formula, symmetry, functional, T_vis of a 10 nm film [%]
Ca4AuPt15, #123, ML-r²SCAN, 21.6